Machine-learning estimates, not calculations

body-centered cubic Mo(111) grown on cubic HoTl(111) was studied in ML-estimated r2SCAN+rVV10, where its work of separation (WoS) equals 3.22 J/m2.